Surrogate-model predictions

[estimated HSE06] α-Al2O3 (R-3c), Ag_Al-Li_Al pair (remark: shallow levels aren't counted): ε(-3/-4) above the valence band maximum = 3.45 eV